# Predictions of a model fitted to DFT for materials that may not exist (not first-principles results)

crystal  symmetry  functional  bulk-to-shear modulus ratio
orthorhombic TaK₃S₄  Pnma, orthorhombic  ML-r²SCAN+rVV10  2.22